pyrochlore Y2Ir2O7, neutral yttrium monovacancy, Y-rich regime by ML-r2SCAN => formation energy 9.36 eV